Estimates from a network trained on simulations:

ML-r2SCAN+U run on Ca3CoFe4O10 (space group Pca21) finished: longitudinal speed of sound = 7.0 km/s
ML-DFT (r2SCAN) run on Mo3C5 (space group P2) finished: Debye temperature ΘD based on the mean phonon frequency ⟨ω⟩ = 969 K
ML-DFT (r2SCAN) run on Zr8Sb2S (space group C2/m) finished: σ_abs/V for a small spherical nanoparticle in water at λ = 700–1350 nm = 4.8 μm²/μm³
ML-DFT (r2SCAN) run on MnZnCuCaSe4 (space group I-4) finished: imaginary part of the interband dielectric function at 5 eV = 6.1